Machine-learning estimates for possibly hypothetical materials (not first-principles results):

| Formula | Symmetry | Case | Method | Remark | Ionization energy of the deepest defect level, measured from the nearer band edge [eV] |
|---|---|---|---|---|---|
| orthorhombic Zr₃O₃N₂ | Cmcm, #63 | arsenic-on-zirconium substitution (As_{Zr}) | ML-r²SCAN, against HSE06's band edges | - | 1.74 |
| rhombohedral Al₇Te₁₀ | R32, #155 | zinc-on-aluminum substitution (Zn_{Al}) | ML-r²SCAN+rVV10, against HSE06's band edges | - | 0.57 |
| LiCu2VS4 | P-3 | N on S's site | ML-r²SCAN, against HSE06's band edges | - | 0.460 |
| LiZnI3 | P1 | Au on I's site | ML-r²SCAN+rVV10, against HSE06's band edges | - | 1.73 |
| monoclinic YSc₃O₆ | P2₁/m, #11 | magnesium-on-scandium substitution (Mg_{Sc}) | ML-r²SCAN, against HSE06's band edges | - | 0.67 |
| orthorhombic Ti₃N₄ | Pnma, #62 | hafnium-on-titanium substitution (Hf_{Ti}) | ML-r²SCAN, against HSE06's band edges | - | 0.194 |
| cubic BP | F4̄3m, #216 | beryllium-on-boron substitution (Be_{B}) | ML-r²SCAN, against HSE06's band edges | - | 0.212 |
| orthorhombic SrLaAl₃O₇ | Cmm2, #35 | interstitial hydrogen (Hᵢ) | ML-r²SCAN, against HSE06's band edges | - | 2.03 |
| Sn₂ZnBeAs₄ | I4̄ | Be-site Ag | ML-r²SCAN, against HSE06's band edges | - | 0.235 |
| tetragonal SnGe₂Si | I4̄2d, #122 | interstitial cobalt (Coᵢ) | ML-r²SCAN, against HSE06's band edges | - | 0.270 |
| rhombohedral Y₃InO₆ | R3̄, #148 | interstitial hydrogen (Hᵢ) | ML-r²SCAN, against HSE06's band edges | - | 1.48 |
| Na8ZrSb4 | Fd-3m | interstitial H | ML-r²SCAN, against HSE06's band edges | - | 0.68 |
| cubic BaCu₃O₄ | Pm3̄m, #221 | interstitial iodine (Iᵢ) | ML-r²SCAN, against HSE06's band edges | - | 0.61 |
| trigonal MgZnO₂ | P3m1, #156 | interstitial gold (Auᵢ) | ML-r²SCAN, against HSE06's band edges | - | 0.70 |
| orthorhombic YAgBr₂Cl₂ | Cmmm, #65 | calcium-on-yttrium substitution (Ca_{Y}) | ML-r²SCAN, against HSE06's band edges | - | 0.86 |
| trigonal Tm₆Sn₃Ir₂Se₁₂ | P3̄, #147 | magnesium-on-thulium substitution (Mg_{Tm}) | ML-r²SCAN, against HSE06's band edges | 4f levels left out | 0.258 |
| rhombohedral SiC | R3m, #160 | selenium-on-silicon substitution (Se_{Si}) | ML-r²SCAN, against HSE06's band edges | - | 0.84 |
| orthorhombic CuYTe₂ | Pna2₁, #33 | magnesium-on-yttrium substitution (Mg_{Y}) | ML-r²SCAN, against HSE06's band edges | - | 0.146 |
| trigonal ZrSe₂ | P3̄m1, #164 | interstitial calcium (Caᵢ) | ML-r²SCAN+rVV10, against HSE06's band edges | - | 0.150 |
| ScInGa2O6 | R3 | interstitial Na | ML-r²SCAN, against HSE06's band edges | - | 0.414 |
| hexagonal LiLa₃SiS₇ | P6₃, #173 | phosphorus-on-sulfur substitution (P_{S}) | ML-r²SCAN, against HSE06's band edges | - | 1.16 |
| Zn2SiO4 | Pbca | Ga on Si's site | ML-r²SCAN, against HSE06's band edges | - | 1.73 |
| monoclinic FrSrDySe₃ | P2₁/c, #14 | germanium-on-selenium substitution (Ge_{Se}) | ML-r²SCAN, against HSE06's band edges | 4f levels left out | 1.23 |
| monoclinic Mg₂Si₂As₃P | C2, #5 | sodium-on-magnesium substitution (Na_{Mg}) | ML-r²SCAN, against HSE06's band edges | - | 0.310 |